Wherever a method is named below, the value is a machine-learned estimate of what it would give, not a calculation or measurement. Some random noise has been added.

For the nearest-neighbour pair of substitutional S on the Te site and a single Nb interstitial in zinc-blende CdTe, we find the ML-predicted HSE06 pair binding strength (energy by which the neutral pair lies below its separate neutral constituents) to be about 0.9 eV.
The binding energy (neutral pair relative to its separate neutral parts, positive if bound) that ML-predicted HSE06 assigns to Re at a site normally held by Si next to Sc at a site normally held by Si in Si2N2O (Cmc21) is 1.9 eV.
The interstitial trapping energy (energy before capture minus energy after, neutral charge states throughout) obtained with ML-predicted HSE06 for an interstitial Ru atom trapped by a single In3V defect in Ge (Fd-3m) is 1.8 eV.
The short answer is that the ML-predicted HSE06 defect-defect binding energy for the Ta_Mo substitutional defect and a single Ru adatom on neighbouring sites in monolayer MoSe2 (remark: all defects neutral) is 1.5 eV.
When the dopant-decorated vacancy Be3V in germanium after capturing the Au_i defect is treated with ML-predicted HSE06, the sequential binding energy (energy with which the preformed neutral cluster holds one further neutral interstitial) is 4.4 eV.
For a complex of an extra Fe atom between lattice sites and an interstitial Pd atom at nearest-neighbour separation in fluorite CeO2 (remark: all defects neutral), the pairwise binding energy expected from ML-predicted HSE06 is 1.20 eV.
The ML-predicted r2SCAN+rVV10 value of the impurity-modified work of separation for an interface holding an amount of Cl equivalent to 0.83 ML between Cr(110) and C-ended tungsten carbide-type WC(0001) (remark: this method has passed no lab check, and failed one on pairs that react) is about 1.2 J/m².
For the neutral-pair binding energy (positive when the pair is more stable than its separate neutral parts) of a substitutional Cd atom adjacent to the Pd interstitial in Si, ML-predicted HSE06 yields 1.7 eV.
If ML-predicted HSE06 is used for Si containing one H atom in an interstitial position and one Te atom in place of a host Si atom as nearest neighbours, the resulting pair binding energy (neutral charge states, negative if unbound) is about 0.3 eV.
With the ML-predicted HSE06 functional, the total association energy (energy released when the vacancy and all dopants come together, all species neutral) for a vacancy whose nearest neighbours include two Zn and two N in silicon works out to 8.0 eV.
Result for the Mo(110)/B-type pentoxide-type Nb2O5(111) interface with 11.9 atoms of C per square nanometre (remark: this method failed a lab check: a work of adhesion's change between two substrates), ML-predicted r2SCAN+rVV10 level, film-substrate work of separation (including relaxation, with the impurity remaining on the surface where it is more stable): about 0.8 J/m².
According to ML-predicted r2SCAN, the segregation energy (minimum dopant energy over interface sites minus its energy within the semiconductor) for the Hf_i defect located at the Si(111)/Sr boundary (remark: an idealized interface) equals about -1.43 eV.
The ML-predicted HSE06 prediction for the pair binding energy of an extra Au atom between lattice sites and interstitial Zr side by side in HfSiO4 (I41/amd) (remark: all defects neutral) is 3.6 eV.
Estimated pairwise binding energy for the 1NN complex of substitutional Al on the Ge site with the Al-on-Ge substitution in germanium (remark: all defects neutral) (ML-predicted HSE06): about -0.41 eV.
